Machine-learning estimates (not first-principles results)

Cu2Mn3HfSe8 [Pmna] / ML-r2SCAN / spin polarization at E_F 94 %